Approximate values: calculated results with some random noise added.

Going by approximate HSE06 hybrid DFT, the migration barrier (within the (0 0 1) plane) for Mo migration by the interstitial mechanism in GaN (P63mc, wurtzite, charge +3, unpaired electrons: 3) (remark: If the spin changes on the way, to 1 unpaired electrons, the barrier in r2SCAN could be as low as 1.70 eV; If the spin changes on the way, to 1 unpaired electrons, the barrier in HSE06 could be as low as 1.93 eV) should be 2.51 eV.
For a system consisting of sulfur diffusing interstitially in ordered zinc-blende In0.5Ga0.5As (q = 0), the approximate r2SCAN meta-GGA migration barrier (within the (0 0 1) plane) is 1.04 eV.
Approximate HSE06 hybrid DFT | migration of the Zr_B–v_B pair in zinc-blende boron arsenide (q = -2) | migration barrier (in all three dimensions) | about 3.43 eV
The table lists the approximate HSE06 hybrid DFT migration barrier (along [0 0 1]) for Ge migration by the interstitial mechanism in Si3N4 (P63/m, β-phase, charge +2) as 0.3 eV.
The approximate HSE06 hybrid DFT result for the migration barrier (in all three dimensions) of Ru migration by the interstitial mechanism in Sc2O3 (Ia-3, bixbyite, charge +1, unpaired electrons: 1) is about 2.18 eV.
For migration of the In_Si–v_Si pair in silicon (q = -1) (remark: In r2SCAN, at the lowest form, the triplet lies only +0.02 eV from the closed shell before it relaxes, and it has a path only in the smaller cell), the migration barrier (in all three dimensions) expected from approximate r2SCAN meta-GGA is 2.42 eV.
Approximate HSE06 hybrid DFT migration barrier (within the (0 1 -1) plane) for migration of the Si_Zr–v_Zr pair in monoclinic zirconia (q = -4): 5.07 eV.
Within the approximate r2SCAN meta-GGA approximation, the migration barrier (in all three dimensions) for nitrogen diffusing interstitially in zircon-type ZrSiO4 (q = +3) takes the value 2.9 eV.
Modelling calcium diffusing interstitially in zinc selenide (q = +2) with approximate r2SCAN meta-GGA, one finds that the migration barrier (in all three dimensions) is about 1.1 eV.
The migration barrier (in all three dimensions) that approximate r2SCAN meta-GGA assigns to lanthanum diffusing interstitially in corundum alumina (q = +3) (remark: r2SCAN's barrier changed by -0.49 eV from the smaller supercell to the larger, so it may not be converged in the cell's size; In r2SCAN a form with the displaced host atom further from the guest, or the host further rearranged, lies up to 0.6 eV below the lowest compact form) is about 4.54 eV.
The migration barrier (in all three dimensions) that approximate HSE06 hybrid DFT assigns to palladium diffusing interstitially in ordered zinc-blende Si0.5Ge0.5 (q = 0) is about 0.2 eV.
For migration of the As_P–v_P pair in indium phosphide (q = +1), the migration barrier (in all three dimensions) expected from approximate HSE06 hybrid DFT is 2.80 eV.
For the migration barrier (in all three dimensions) for vanadium diffusing interstitially in garnet YAG (q = +2, unpaired electrons: 3), the approximate HSE06 hybrid DFT value is 0.42 eV.
Evaluating the migration barrier (in all three dimensions) for gold diffusing interstitially in gallium phosphide (q = -1) with approximate HSE06 hybrid DFT gives about 1.5 eV.
[approximate HSE06 hybrid DFT] The migration barrier (along [1 0 0]) for zinc diffusing interstitially in ordered ferroelectric Hf0.5Zr0.5O2 (q = +2) is about 1.55 eV.
The entry for nitrogen diffusing interstitially in zinc telluride (q = -1) (remark: The final single points moved r2SCAN's barrier by +0.13 eV, so it depends on the k-points, or on which electronic state a run finds) records the approximate HSE06 hybrid DFT migration barrier (in all three dimensions) as about 0.7 eV.
